Within ML-r²SCAN and r²SCAN+rVV10, Cd3(AsO4)2·8H2O [C2/m] is found to have an ε_∞ of 2.77.
Within ML-r²SCAN, the (101) surface of yttrium platinum silicide (YPt5Si) [P4/mmm] is found to have a work function of 4.56 eV.
Ir (111) on top of BeAl2O4 (100) was studied in ML-r²SCAN+rVV10 (remark: this method failed a lab check), where its W_sep equals 1.76 J m⁻².
Within ML-r²SCAN, Ta3Te2Pd9S [I4/mmm] is found to have a shear modulus of elasticity of 30.6 GPa.
Cs3HMo2O8 [P2_1/m] was studied in ML-r²SCAN (remark: without LO-TO splitting), where its top zone-centre optical mode equals 2193 cm-1.
A Fe atom occupying a Rh lattice site (FeRh) in strontium aluminum rhodium oxide (Sr3AlRhO6) [R-3c] was studied in ML-r²SCAN with HSE06 band edges (remark: further charges may be stable), where its (-/0) charge transition level above the VBM equals 3.07 eV.
ordered Hf0.25Zr0.75Ag2O3 [R-3c] was studied in ML-r²SCAN, where its shear modulus of elasticity equals 26.1 GPa.
Within ML-r²SCAN, Ca18Ga8As7P4N3 [Pmmm] (remark: without LO-TO splitting) is found to have a top zone-centre optical mode of 524 cm-1.
Within ML-r²SCAN, amorphous Co57B26Ni11Nb6 (remark: a learned potential made the glass) is found to have a ΔE_form of -0.04 eV/atom.
Sr2Ge4As3O2 [I4/mmm] was studied in ML-r²SCAN, where its intraband plasma frequency equals 3.08 eV.
The O self-interstitial (O_i) in lanthana (La2O3) [Ia-3] was studied in ML-DD-RSH-CAM (remark: further charges may be stable), where its (0/+) charge transition level above the VBM equals 1.37 eV.
The (01-11) surface of Co3Sn2 [P-3m1] was studied in ML-r²SCAN, where its work function equals 4.43 eV.
Within ML-r²SCAN, Ba2CaZn2 [P4/mbm] is found to have a bulk elastic modulus of 19.9 GPa.
Ti3ZrN4 [Pm-3m] was studied in ML-r²SCAN, where its mean linear CTE at 300 K equals 7.9 ppm/K.
the junction between AlGaAs (Al fraction 0.125) and In0.3125Al0.1875Ga0.5As on GaAs(001) was studied in ML-HSE06 + spin-orbit coupling (remark: this method failed a lab check), where its valence-band offset (Al0.125Ga0.875As minus In0.3125Al0.1875Ga0.5As) equals -0.09 eV.
Within ML-r²SCAN+rVV10, the (103) surface of strontium calcium oxide (Sr5CaO6) [I4/mmm] (from the bulk band edges) is found to have an ionization potential of 3.78 eV.